Machine-learning estimates, not calculations

HfZrO4 (Pc), Ga on Hf's site next to interstitial Cr, an ordered alloy
functional: surrogate hybrid DFT (HSE06)
Eb (Ga_Hf (q = -1) + Cr_i (q = +1) -> (Ga_Hf-Cr_i) (q = 0), isolated defects minus complex): 0.87 eV

wurtzite GaN (P63mc), O on N's site next to interstitial K
functional: ML-predicted hybrid DFT (HSE06)
Eb (O_N (q = +1) + K_i (q = +1) + 2 e⁻ -> (O_N-K_i) (q = 0), isolated defects minus complex): -0.16 eV